Estimated by a model fitted to DFT

ML-r2SCAN+rVV10 run on Cd(0001) on B-ended VB2(0001) (aluminium diboride structure) (remark: this method has passed no lab check, and failed one on pairs that react) finished: ideal work of separation (W_sep) = 1.59 J/m2
ML-r2SCAN+rVV10 run on orthorhombic arsenic pentoxide (101) on top of silica(101) [P41212] finished: separation work = 1.14 J/m2
ML-r2SCAN+rVV10 run on cubic magnesium germanide (110) on top of cubic copper tantalum sulfide (110) finished: separation work = 0.97 J/m2
ML-r2SCAN+rVV10 run on orthorhombic niobium monoboride (010) on top of fcc gold(111) finished: separation work = 3.6 J/m2
ML-r2SCAN+rVV10 run on cubic hafnium nitride (100) on top of hexagonal SrAs(10-10) (remark: this method failed a lab check: work of separation) finished: separation work = 1.42 J/m2
ML-r2SCAN+rVV10 run on Pnma FeB(110) on Pm-3m ThRh3(100) finished: separation work = 4.72 J/m2
ML-r2SCAN+rVV10 run on hexagonal cadmium(10-10) on top of orthorhombic FeAl6(001) finished: separation work = 1.72 J/m2
ML-r2SCAN+rVV10 run on orthorhombic nickel monosilicide (001) on top of orthorhombic zinc germanium nitride (010) (remark: this method failed a lab check: work of separation) finished: separation work = 2.59 J/m2
ML-r2SCAN+rVV10 run on hexagonal NdGa2(0001) on top of hcp thallium(0001) finished: separation work = 1.66 J/m2
ML-r2SCAN+rVV10 run on tetragonal chromium dioxide (110) on top of cubic germanium telluride (100) (remark: this method failed a lab check: work of separation) finished: separation work = 1 J/m2
ML-r2SCAN+rVV10 run on rock-salt nickel oxide (100) on top of tetragonal barium trisulfide (100) finished: separation work = 0.66 J/m2
ML-r2SCAN+rVV10 run on tetragonal tin(110) on top of hexagonal lithium peroxide (0001) (remark: this method failed a lab check: work of separation) finished: separation work = 0.71 J/m2
ML-r2SCAN+rVV10 run on P63/mcm Hf5Si3(10-10) on Pnma Ru2Si(001) finished: separation work = 4.71 J/m2
ML-r2SCAN+rVV10 run on P4/mmm MnPt(110) on F-43m ZnS(110) (remark: this method failed a lab check: work of separation) finished: separation work = 1.24 J/m2
ML-r2SCAN+rVV10 run on hexagonal NbAu2(10-10) on top of rhombohedral RbSmSe2(10-14) (remark: this method failed a lab check: work of separation) finished: separation work = 1.84 J/m2
ML-r2SCAN+rVV10 run on cubic iron disulfide (100) on top of cubic potassium bromide (100) finished: separation work = 0.25 J/m2
ML-r2SCAN+rVV10 run on tetragonal Nb5Te4(100) on top of C15 YRh2(110) finished: separation work = 1.59 J/m2
ML-r2SCAN+rVV10 run on cubic YPt3(110) on top of hexagonal magnesium(10-11) finished: separation work = 4 J/m2
ML-r2SCAN+rVV10 run on α-Al(111) on top of hexagonal Y5Ge3(0001) finished: separation work = 1.93 J/m2
ML-r2SCAN+rVV10 run on cubic yttrium antimonide (100) on top of cubic LaPb3(100) finished: separation work = 0.97 J/m2
ML-r2SCAN+rVV10 run on I4/mmm NbPd3(001) on R-3m KSmS2(10-11) (remark: this method failed a lab check: work of separation) finished: separation work = 1.26 J/m2
ML-r2SCAN+rVV10 run on cubic yttrium dodecaboride (110) on top of α-Al(111) finished: separation work = 2.57 J/m2
ML-r2SCAN+rVV10 run on orthorhombic lead chloride (100) on top of cubic gallium antimonide (110) finished: separation work = 0.43 J/m2
ML-r2SCAN+rVV10 run on P42/mnm TaO2(100) on Cmcm TiSi2(010) finished: separation work = 1.75 J/m2
ML-r2SCAN+rVV10 run on hexagonal Nb5N6(10-10) on top of C15 YRh2(110) finished: separation work = 3.49 J/m2
ML-r2SCAN+rVV10 run on Pnma Cr3C(010) on Pm-3m VIr3(111) finished: separation work = 6.15 J/m2
ML-r2SCAN+rVV10 run on orthorhombic iridium monosilicide (011) on top of orthorhombic silicon disulfide (010) (remark: this method failed a lab check: work of separation) finished: separation work = 0.31 J/m2
ML-r2SCAN+rVV10 run on cubic SnF3(100) on top of tetragonal Sr2ZnN2(001) finished: separation work = 0.77 J/m2
ML-r2SCAN+rVV10 run on AlB2-type yttrium disilicide (10-10) on top of hexagonal cadmium(10-11) finished: separation work = 1.39 J/m2
ML-r2SCAN+rVV10 run on cubic SrHg(111) on top of cubic vanadium nitride (100) finished: separation work = 1.08 J/m2
ML-r2SCAN+rVV10 run on rhombohedral thallium bismuth sulfide (0001) on top of fluorite-type mercuric fluoride (111) finished: separation work = 0.59 J/m2
ML-r2SCAN+rVV10 run on zinc(0001)/δ-MoN-type molybdenum mononitride (10−10) (remark: this method has passed no lab check, and failed one on pairs that react) finished: ideal work of separation (W_sep) = 1.35 J/m2